At the ML-r²SCAN+rVV10 with HSE06 band edges level, orthorhombic ZnSiN₂(010) covered by cubic Cu₃VS₄(100) shows a band offset VBM(Cu₃VS₄) − VBM(ZnSiN₂) of 0.66 eV. At the ML-r2SCAN meta-GGA level, ordered CaGe₀.₅Si₀.₅(031) surface (#38) shows a workfunction of 3.15 eV.